Estimated by a model fitted to DFT

film of cubic Cu$_{3}$Au(110) on cubic TbHg(111) by ML-r2SCAN+rVV10 -> interfacial work of separation 2.73 J/m^2
film of hexagonal Ru(10-10) on rutile RuO$_{2}$(100) by ML-r2SCAN+rVV10 -> interfacial work of separation 3.13 J/m^2
film of triclinic Bi$_{4}$O$_{7}$(010) on monoclinic LaNbO$_{4}$(22-1) by ML-r2SCAN+rVV10 -> interfacial work of separation 0.89 J/m^2
film of hexagonal WC(10-10) on tetragonal AlGaAs$_{2}$(100) [zincblende (110)] by ML-r2SCAN+rVV10 (remark: this method failed a lab check: work of separation) -> interfacial work of separation 2 J/m^2
film of hexagonal PtSb(10-10) on cubic MgAg(110) by ML-r2SCAN+rVV10 -> interfacial work of separation 1.62 J/m^2
C2/c BiVO4(11-1) on P63mc GaN(10-10) by ML-r2SCAN+rVV10 -> interfacial work of separation 1.03 J/m^2
film of monoclinic CuAl(001) on tetragonal CoGa$_{3}$(100) by ML-r2SCAN+rVV10 -> interfacial work of separation 2.7 J/m^2
CuPd(110) deposited on In$_{2}$O$_{3}$(11−20) (corundum type) by ML-r2SCAN+rVV10 (remark: this method failed a lab check: a work of adhesion's change between two substrates) -> interfacial work of separation 1.51 J/m^2
Fm-3m PtIn2(111) on P-3m1 Sm2O2S(01-11) by ML-r2SCAN+rVV10 (remark: this method failed a lab check: work of separation) -> interfacial work of separation 0.73 J/m^2
film of orthorhombic Zr$_{3}$AlN(021) on orthorhombic PdSe$_{2}$(001) by ML-r2SCAN+rVV10 (remark: this method failed a lab check: work of separation) -> interfacial work of separation 2.75 J/m^2
R-3m Y2C(0001) on R-3m TlBiS2(0001) by ML-r2SCAN+rVV10 (remark: this method failed a lab check: work of separation) -> interfacial work of separation 0.66 J/m^2
film of B2 TiTc(100) on tetragonal Nb$_{5}$Se$_{4}$(110) by ML-r2SCAN+rVV10 -> interfacial work of separation 2.56 J/m^2
film of InSe(0001) [P-6m2] on hexagonal K$_{3}$Bi(0001) by ML-r2SCAN+rVV10 -> interfacial work of separation 0.35 J/m^2
Ir(111) on YF3(010) (β-YF3 structure) by ML-r2SCAN+rVV10 (remark: this method failed a lab check: a work of adhesion's change between two substrates) -> interfacial work of separation 0.43 J/m^2
Ni3Se2(01-12)/Rb2PtCl6(110) by ML-r2SCAN+rVV10 (remark: this method failed a lab check: work of separation) -> interfacial work of separation 0.22 J/m^2
V(110) deposited on rock salt-type LiCl(001) by ML-r2SCAN+rVV10 (remark: this method failed a lab check: a work of adhesion's change between two substrates) -> interfacial work of separation 0.46 J/m^2
film of tetragonal Sr$_{3}$Ti$_{2}$O$_{7}$(001) on tetragonal AlInP$_{2}$(100) [zincblende (110)] by ML-r2SCAN+rVV10 -> interfacial work of separation 1.07 J/m^2
film of TiSi$_{2}$(010) [Fddd] on tetragonal PdHg(111) by ML-r2SCAN+rVV10 -> interfacial work of separation 2.82 J/m^2
film of cubic LaRh$_{2}$(110) on PbFCl-type BaHBr(001) by ML-r2SCAN+rVV10 (remark: this method failed a lab check: work of separation) -> interfacial work of separation 0.65 J/m^2
film of cubic YPt$_{3}$(111) on bcc V(110) by ML-r2SCAN+rVV10 -> interfacial work of separation 4.78 J/m^2
C2/c Pd5B2(100) on P213 RhSi(111) by ML-r2SCAN+rVV10 -> interfacial work of separation 3.11 J/m^2
Fd-3m C(111) on P63/mmc SrAgP(10-14) by ML-r2SCAN+rVV10 -> interfacial work of separation 1.71 J/m^2
La(001) deposited on B-ended aluminium diboride-type HfB$_{2}$(0001) by ML-r2SCAN+rVV10 (remark: this method has passed no lab check, and failed one on pairs that react) -> interfacial work of separation 4.41 J/m^2
film of fcc Cu(110) on orthorhombic PdSe$_{2}$(001) by ML-r2SCAN+rVV10 (remark: this method failed a lab check: work of separation) -> interfacial work of separation 1.41 J/m^2